- Ca-Ag-Zn compound Ca2Ag2Zn3 (C2/m): ML-r2SCAN meta-GGA ρλ product along the least favorable axis 20.1 ×10⁻¹⁶ Ω m²
- copper chromium tin telluride CuCrSnTe4 (F222): ML-r2SCAN+rVV10 ρλ product along the least favorable axis 160 ×10⁻¹⁶ Ω m²